Estimates for ideal, clean interfaces

formula	theory	remark	work of separation [J/m²]
I4/mcm Co2B(110) on R-3m Y2C(10-14)	ML-r²SCAN+rVV10	-	3.83
I4/mcm TiSb2(112) on P-3m1 TiSe2(0001)	ML-r²SCAN+rVV10	-	0.56
P6/mmm HfB2(10-11)/I4/mmm In(101)	ML-r²SCAN+rVV10	-	1.95
Ga(010) on a V2C(110) (ζ-Fe2N structure) substrate	ML-r²SCAN+rVV10	this method has passed no lab check, and failed one on pairs that react	3.29
Pmmn Ag3Sn(001) on P63/mmc Ti3Al(0001)	ML-r²SCAN+rVV10	-	2.88
Pm-3m HoHg(110)/Pm-3m YMg(100)	ML-r²SCAN+rVV10	-	2.13
P6/mmm TaB2(10-11)/Pm-3m TbZn(110)	ML-r²SCAN+rVV10	-	2.89
Fd-3m TiW(100) [bcc (100)]/F-43m InSb(100)	ML-r²SCAN+rVV10	this method failed a lab check: work of separation	2.94
P6_222 TaGe2(10-10)/I4/mmm Ba2SnO4(001)	ML-r²SCAN+rVV10	this method failed a lab check: work of separation	1.65
P6_3/mmc Cd(0001)/P6_3/mmc Ti3Al(20-21)	ML-r²SCAN+rVV10	-	2.4
P4_2/mnm MnF2(100)/R-3m KErTe2(10-14)	ML-r²SCAN+rVV10	-	0.69
CoAl(110) on a Ta-terminated TaN(10−12) (tungsten carbide structure) substrate	ML-r²SCAN+rVV10	this method has passed no lab check, and failed one on pairs that react	3.72
Pm-3n Nb3Te(111)/Fm-3m Co(111)	ML-r²SCAN+rVV10	-	3.53
Fd-3m ZrMo2(100) on R-3m B6O(01-12)	ML-r²SCAN+rVV10	this method failed a lab check: work of separation	4.43
Ti(0001) on a Nb2O5(110) (B-type pentoxide structure) substrate	ML-r²SCAN+rVV10	this method failed a lab check: a work of adhesion's change between two substrates	3.85
Cmcm Nb2B3(010)/R-3m B(01-12)	ML-r²SCAN+rVV10	this method failed a lab check: work of separation	4.17
I-4 Cu2ZnSnS4(100)/Cmc2_1 Rb2S3(010)	ML-r²SCAN+rVV10	-	0.41
I4/mcm CoSn2(110)/F-43m InSb(111)A	ML-r²SCAN+rVV10	this method failed a lab check: work of separation	1.51
Co(0001) on a SrMoO4(112) (scheelite structure) substrate	ML-r²SCAN+rVV10	this method failed a lab check: a work of adhesion's change between two substrates	0.8
I4/mmm La2O2Te(103) on R-3m RbYS2(10-14)	ML-r²SCAN+rVV10	-	1.05
Cmcm CaAg(001)/P4_2/mnm MoO2(100)	ML-r²SCAN+rVV10	-	1.84
Pbcm CaNb2O4(100)/Ibam SiSe2(110)	ML-r²SCAN+rVV10	-	0.75
Cmcm CaTi2O4(010)/P6_3/mmc WB2(0001)	ML-r²SCAN+rVV10	-	3.51
Hf(0001) on a CoSi2(111) (fluorite structure) substrate	ML-r²SCAN+rVV10	this method has passed no lab check, and failed one on pairs that react	4.18